Sr3As2 (space group R-3c) by ML-r2SCAN+rVV10 -> hole mass 1.64 m_e
ordered SrCd0.5Hg0.5As3 (space group Pmmn) by ML-DFT (r2SCAN) -> electronic permittivity by r2SCAN 11.3
GdRhO3 (space group R3c) by ML-DFT (r2SCAN) (remark: without LO-TO splitting) -> highest zone-center phonon frequency 614 cm⁻¹
ScHf4P5 (space group R-3m) by ML-DFT (r2SCAN) -> predicted band gap 0.00 eV
TiP on AlAs(001) by ML-r2SCAN with HSE06 band edges (remark: this method failed a lab check) -> electron barrier 0.86 eV
Mg2In6PdRh (space group P4/nmm), (112) surface by ML-RPBE -> work function 3.88 eV
RuBe2H6 (space group Pnma) by ML-DFT (r2SCAN) -> predicted band gap 3.26 eV
ordered La2Si0.6Ge0.4SO4(10-1) slab (space group P-1), from the bulk band edges by ML-hybrid DFT (HSE06) -> ionization potential 5.43 eV
CsK2BSe3 (space group Pmmn) by ML-r2SCAN+rVV10 -> formation energy -1.10 eV per atom
MgO2 (space group C2/m) by ML-hybrid DFT (HSE06) -> predicted band gap 5.62 eV
Ba3ScN3 (space group C2/m) by ML-HSE06 with spin-orbit coupling where it matters, averaged at 300 K, over all directions -> mean hole mass in HSE06 1.71 mₑ
Rb2Ge3P3 (space group C2/m), C on P's site by ML-hybrid DFT (HSE06) (remark: further charges may be stable) -> transition level above valence band (0/-1) 0.57 eV
Ag2SnTe2S (space group Cmc21), aluminum incorporated on the tin sublattice by ML-hybrid DFT (HSE06) (remark: further charges may be stable) -> transition level above valence band (0/-1) 0.06 eV
Zr2Ga on Ga2AsP(110) by ML-DFT (r2SCAN) -> interface energy -0.11 J/m²
interface between YPt2 and silicon(100), with N segregated at the interface by ML-r2SCAN with HSE06 band edges (remark: this method failed a lab check) -> electron barrier 0.52 eV
Sc2CdSe2S2 (space group P-3) by ML-DFT (r2SCAN) -> mean lattice thermal conductivity with one isotope of each element at 300 K by the Boltzmann equation in r2SCAN 2.51 W/(m K)